{"formula": "TiW6Re3", "sg": "P4/nmm", "xc": "ML-r²SCAN", "predicted bandgap energy [eV]": 0.0}
{"formula": "Y10Sn4C3", "sg": "I4/mmm", "xc": "ML-r²SCAN", "predicted bandgap energy [eV]": 0.0}
{"formula": "Au2(O2)F6", "sg": "Ibam", "xc": "ML-r2SCAN+D4", "predicted bandgap energy [eV]": 0.8}
{"formula": "GaSc4N5", "sg": "R-3m", "xc": "ML-TASK", "predicted bandgap energy [eV]": 1.1}
{"formula": "CrSbF4", "sg": "Pmn2_1", "xc": "ML-r2SCAN+U", "predicted bandgap energy [eV]": 0.6}
{"formula": "ordered Ta3As0.5P0.5", "sg": "Pm-3", "xc": "ML-r²SCAN", "predicted bandgap energy [eV]": 0.0}
{"formula": "ordered Cd0.75Zn0.25", "sg": "P2/m", "xc": "ML-r2SCAN+rVV10", "predicted bandgap energy [eV]": 0.0}
{"formula": "Y5Hf", "sg": "Cmmm", "xc": "ML-r²SCAN", "predicted bandgap energy [eV]": 0.0}